Estimates, from a fitted model

Table. ML-estimated κ_L [W/m·K].
LaCuAs₂ | 3.85
YbCd₂As₂ | 2.41
GeBi₄Se₇ | 0.78